Estimated by a model fitted to DFT

Calculations on Se at a site normally held by C directly beside the Al_C substitutional defect in diamond with ML-estimated HSE06 yield a binding energy (Fermi level at the conduction band's bottom) of -0.03 eV. With estimated HSE06, we obtain for a beryllium atom occupying a hafnium site next to a strontium atom occupying a hafnium site in monoclinic HfO2 (remark: shallow levels aren't counted) a thermodynamic charge transition level (+1/0) from the valence band of 0.54 eV. Calculations on Bi on interstitial sites carrying total charge +3 in In2O3 (bixbyite) with ML-estimated r2SCAN yield an activation energy for migration of 1.63 eV. Calculations on a complex of a Ge atom occupying a Si site and a Na interstitial in 3C-SiC with ML-HSE06 yield a fixed-charge binding energy (q = +1) of 0.07 eV. Calculations on Si in interstitial configuration, q = +2 in wurtzite ZnO with ML-estimated r2SCAN yield an activation energy for migration of 0.93 eV. With ML-estimated HSE06, we obtain for a complex of oxygen replacing a nitrogen atom and a Fe_i interstitial in β-Si3N4 (remark: shallow levels aren't counted) a transition level above valence band (+2/+1) of 1.89 eV. Calculations on Cu_int carrying total charge +3 in rutile SnO2 with ML-predicted r2SCAN yield a diffusion barrier of 0.52 eV. With ML-r2SCAN, we obtain for Ar on interstitial sites in the 0 charge state in AlN (space group P63mc) (wurtzite) a migration barrier of 0.82 eV.